Within ML-r2SCAN+rVV10, Na$_4$SiTe$_4$ (P2$_1$2$_1$2$_1$) is found to have a predicted band gap with SOC of 1.72 eV. Within ML-HSE06, Cs$_2$(SH)Cl (P2$_1$/m) is found to have a predicted band gap with SOC of 4.74 eV.